A fitted model's guesses for real and hypothetical materials

* Ga₄Ge₂IrSr₂ (#166): ML-DFT (r2SCAN) ħω_p 3.51 eV
* W3Be4C5 (P-6m2): ML-DFT (r2SCAN) (remark: without LO-TO splitting) highest phonon wavenumber at q = 0 (without LO–TO splitting) 931 cm^-1
* Mn6Ga45Rh8Au3 (Fm-3m): ML-DFT (r2SCAN) bulk modulus B 103 GPa
* Cs₂F₆MnNa (#139): ML-r2SCAN+U electron band mass 6.9 m₀
* β-Al₀.₅In₀.₂₅Ga₁.₂₅O₃/β-AlYO₃, (001) orientation, at the in-plane lattice constant of β-Ga₂O₃: an ML model of a dielectric-dependent hybrid with spin–orbit coupling (remark: this method failed a lab check) ΔE_v (β-Al₀.₅In₀.₂₅Ga₁.₂₅O₃ relative to β-AlYO₃) 0.20 eV
* CdSiAsP (Cc), Y on Cd's site: ML-hybrid DFT (HSE06) (remark: further charges may be stable) (+1/0) charge transition level above the VBM 1.72 eV
* amorphous Cu88Na12 oxide: ML-DFT (r2SCAN) (remark: a learned potential made the glass) total dielectric constant (electronic + ionic) 12.6
* Ba₂O₆WY (#12): ML-r2SCAN, quasi-harmonic to first order direction-averaged linear expansion coefficient α_L(300 K) computed with the r2SCAN functional 7.9 10⁻⁶/K